Properties predicted by machine learning for known or invented materials (not first-principles results).

## Ac2O2Te (P-3m1, #164)
ML-r²SCAN results
mean electron mass: 0.46 electron masses

## PrCaSrSbO6 (P-1, #2)
ML-r²SCAN results
mean electron mass: 0.61 electron masses

## PbTiDy3Rb3O9 (R-3m, #166)
ML-r²SCAN results
mean electron mass: 3.1 electron masses

## BiSc3Te6 (Pmc21)
ML-r²SCAN+rVV10 results
mean electron mass: 0.90 electron masses

## V3Tl6SbO9 (C2, #5)
ML-r²SCAN+rVV10 results
mean electron mass: 0.96 electron masses

## MgPH (C2, #5)
ML-r²SCAN results
mean electron mass: 0.47 electron masses

## Gd4O4Se3 (Cm, #8)
ML-r²SCAN results
mean electron mass: 0.33 electron masses

## Ni3Cd4O10 (P2_1/c, #14)
ML-r²SCAN results
mean electron mass: 1.96 electron masses

## BiRbSe2 (C2/c, #15)
ML-r²SCAN results
mean electron mass: 0.51 electron masses

## Al2Ca4Si2O11 (R-3c, #167)
ML-r²SCAN results
mean electron mass: 0.53 electron masses

## NbLiO3 (C2/c, #15)
ML-r²SCAN results
mean electron mass: 4.5 electron masses

## C12H7BrCl2O3S (P-1)
ML-r²SCAN+rVV10 results
mean electron mass: 6.8 electron masses

## PaFeKO5 (C2/c, #15)
ML-r²SCAN+U results
mean electron mass: 1.73 electron masses

## AgTlSrS3 (P1, #1)
ML-r²SCAN results
mean electron mass: 0.33 electron masses

## GaVO4 (P-1, #2)
ML-r²SCAN results
mean electron mass: 9.5 electron masses

## VFeGe2O6 (P21/c)
ML-r²SCAN+U results
mean electron mass: 8.4 electron masses